KGd2NbO6 (P1) was studied in ML-r2SCAN shifted to the HSE06 gap with spin–orbit coupling, where its real part of the complex refractive index at 589 nm equals 2.03.
Within ML-r²SCAN, Ni2Y2Zn3 (C2/m, #12) is found to have a magnetization M of 0.000 μB/atom.